Estimates, from a fitted model

Columns: ML-estimated formation enthalpy [eV per atom]; ML-estimated Young's modulus [GPa]; ML-estimated highest phonon frequency [THz]
Gd10S19: -2.01 100 11.0
PtAg2Se2O8F2: -0.81 36 27.1
TeN2: 0.69 39 42.0
CaB: -0.32 78 20.4
Al3Cl7 (space group Pna21, orthorhombic): -1.62 14 15.8
titanium trihydride (TiH3) (space group P63/mmc, hexagonal): -0.26 140 49.0
TiTaNaO5: -3.00 140 28.3
AlNa: -0.06 38 9.09
Ba5As3H: -1.12 45 14.9
Ir17Si31: -0.52 150 10.9
AuV2NbHf2: -0.24 160 8.48
Hg7Cr3Te4O26: -1.11 70 27.0
Ge2Te3: -0.12 28 8.33
BaSi2O2 (space group P-3m1, trigonal): -2.00 110 22.8
NdLiRb5Cl9: -2.36 22 8.20
Hf5Si3: -0.85 240 11.7
LaCa4B3Te10: -0.94 37 20.7
Tm3GdS6: -2.34 90 10.2
HgCs3H5: -0.26 19 33.4
Zn2C: 0.15 210 13.1
HfAl1.97Zn1.03: -0.44 190 9.51
OsNCl: -0.12 120 23.6
KHf: 0.19 16 5.54
NiCs4O3: -1.33 23 15.7
Ni0.5Cd0.5Cl2: -1.16 32 9.86
Si5Rh: -0.25 190 14.1
Cu2Pt: -0.12 170 7.21
ZnCsCl3: -1.88 18 9.49
SrBa1.29Ta0.71: 0.14 20 4.24
bromine monofluoride (BrF) (space group Fm-3m, cubic): -0.54 16 14.2
Na9C4: 0.24 26 27.6
SrAlSiO4F (space group C2/c): -3.55 170 29.9